# Values estimated by a neural network for possibly hypothetical materials

At the ML-r²SCAN level, amorphous Ni69Si31 oxynitride with 40% N (remark: a learned potential made the glass) shows a static dielectric constant of 11.
According to ML-r²SCAN, amorphous hafnium magnesium oxynitride (Mg/(Hf+Mg) = 0.35, N/(N+O) = 0.5) (remark: a learned potential made the glass) has a static dielectric constant of 21.
According to ML-r²SCAN, amorphous Sr0.48Si0.33Zr0.12Ca0.07O1.45 (remark: a learned potential made the glass) has a static dielectric constant of 11.
According to ML-r²SCAN, amorphous La0.71Zn0.29O1.355 (remark: a learned potential made the glass) has a static dielectric constant of 24.
At the ML-r²SCAN level, amorphous Ni43Ga31Ca15Sn11 oxide (remark: a learned potential made the glass) shows a static dielectric constant of 13.
At the ML-r²SCAN level, amorphous Zr57Ta35Al8 oxide (remark: a learned potential made the glass) shows a static dielectric constant of 21.
At the ML-r²SCAN level, amorphous Hf74La19Si7 oxide (remark: a learned potential made the glass) shows a static dielectric constant of 19.
According to ML-r²SCAN, amorphous Ca0.56Si0.44O1.44 (remark: a learned potential made the glass) has a static dielectric constant of 9.
According to ML-r²SCAN, amorphous Zn0.66W0.18Si0.16O1.52 (remark: a learned potential made the glass) has a static dielectric constant of 11.
According to ML-r²SCAN, amorphous Bi82P18 oxide (remark: a learned potential made the glass) has a static dielectric constant of 24.
According to ML-r²SCAN, amorphous zirconium aluminum oxynitride (Al/(Zr+Al) = 0.2, N/(N+O) = 0.76) (remark: a learned potential made the glass) has a static dielectric constant of 27.
At the ML-r²SCAN level, amorphous Zr69B31 oxynitride with 48% N (remark: a learned potential made the glass) shows a static dielectric constant of 23.
At the ML-r²SCAN level, amorphous In0.69Si0.23Sn0.08O1.655 (remark: a learned potential made the glass) shows a static dielectric constant of 13.
According to ML-r²SCAN, amorphous Zr0.67Si0.2Y0.13O1.935 (remark: a learned potential made the glass) has a static dielectric constant of 18.
According to ML-r²SCAN, amorphous Al0.9Y0.1O1.5 (remark: a learned potential made the glass) has a static dielectric constant of 10.
According to ML-r²SCAN, amorphous Si28Ge23Te49 (remark: a learned potential made the glass) has a static dielectric constant of 17.